Estimated by a model fitted to DFT

compound & space group & case & theory & remark & result \\
\hline
m-HfO$_2$ & - & v$_\text{Hf}$–Be$_\text{Hf}$ complex & estimated HSE06 & shallow levels aren't counted & transition level above valence band (-2/-4) 2.29 eV \\
β-Ga2O3 & C2/m & Ti on Ga's site next to interstitial K & estimated HSE06 & - & binding energy (positive if they attract) (between neutral defects) 0.07 eV \\
wurtzite ZnO & P6$_3$mc, No. 186 & diffusion of Zn-site Fe via Zn vacancies, doubly negative & ML-predicted r2SCAN & - & migration barrier 1.07 eV \\
3C-SiC & F$\bar{4}$3m, No. 216 & diffusion of Si-site In via Si vacancies, doubly negative & ML-predicted r2SCAN & - & migration barrier 4.13 eV \\
sapphire (Al$_2$O$_3$) & - & O$_\text{i}$–As$_\text{O}$ complex & ML-HSE06 & shallow levels aren't counted & transition level above valence band (+5/+4) 0.4 eV \\
ZrHfO$_4$ & Pc, No. 7 & Mg$_\text{Zr}$–Fe$_\text{Zr}$ complex, compositionally ordered alloy & estimated HSE06 & shallow levels aren't counted & transition level above valence band (-2/-3) 1.6 eV \\
diamond cubic Si & - & Ni$_\text{i}$–Li$_\text{i}$ complex & ML-predicted HSE06 & - & binding energy (positive if they attract) (between neutral defects) 0.08 eV \\
wurtzite AlN & - & Ge$_\text{Al}$–As$_\text{N}$ complex & ML-estimated HSE06 & - & binding energy (positive if they attract) (As_N(0) + Ge_Al(+1) → As_N–Ge_Al(+1)) 0.43 eV \\
α-quartz SiO$_2$ & P3$_2$21, No. 154 & K$_\text{i}$–Sn$_\text{Si}$ complex & surrogate HSE06 & - & binding energy (positive if they attract) (Sn_Si(0) + K_i(-1) → Sn_Si–K_i(-1)) 3.42 eV \\